A fitted model's guesses for known or invented materials:

We ran ML-r²SCAN+rVV10 on Hf-Zr-Al-Si-O-N glass (cation ratio Hf:Zr:Al:Si = 42:30:16:12, N/(N+O) = 0.49) (remark: a learned potential made the glass) and found that its mean bond length is 2.073 Å. We ran ML-DFT (r2SCAN) on SrRhPtGa2 (P4/nmm) and found that its rms Fermi velocity is 5.78 ×10⁵ m/s. We ran ML-r²SCAN+U on a neutral As vacancy in Cr3(AsO4)2 (P21/c) (As-rich) and found that its unrelaxed formation energy is 8.3 eV. When GeF4 (I4/mmm) is calculated with ML-r²SCAN+rVV10, the elastic constant (C11) is 175 GPa. When PbAgZnSi2 (I-4m2) is calculated with ML-DFT (r2SCAN), the elastic constant (C66) is 30.8 GPa. We ran ML-DFT (r2SCAN) on La6CoPd3 (I-4) and found that its rms Fermi velocity is 1.97 ×10⁵ m/s. When Mg9Sc2Ga6Cu (I4/mmm) is calculated with ML-DFT (r2SCAN), the mean interband ε2 from 800 to 2500 nm is 54.8. We ran ML-r²SCAN+U on BiMnWO6 (Cc) and found that its universal anisotropy index is 0.86. We ran ML-r²SCAN with HSE06 band edges on N on P's site in NaP (P212121) (in the growth that favours it most) (remark: further charges may be stable) and found that its formation energy with Fermi level at valence band top (charge +2) is 2.04 eV. When Ca2Pt4SnZn3 (P-4m2) is calculated with ML-DFT (r2SCAN), the states at Fermi level is 0.366 per eV per atom. When La2YAlSn (P4/mmm) is calculated with ML-DFT (r2SCAN), the resistivity times mean free path is 33.8 ×10⁻¹⁶ Ω m². We ran ML-DFT (r2SCAN) on Mo5GeSi2 (I4/mcm) and found that its volume is 14.4 Å³ per atom. We ran ML-r²SCAN+rVV10 on K3TaS4 (Pnma) (at 300 K) and found that its four phonon percent of heat carrying phonons scattering is 24.5. We ran ML-DFT (r2SCAN) on Sn2CeIrO6 (Fm-3m) and found that its permittivity at 633 nm (ε2) is 2.1. When Hf4MoGe3 (P4/mmm) is calculated with ML-DFT (r2SCAN), the permittivity at 633 nm (ε2) is 21.5. When Mg2Au6ZnGa (P-1) is calculated with ML-DFT (r2SCAN), the width of hyperbolic range is 0.000 eV.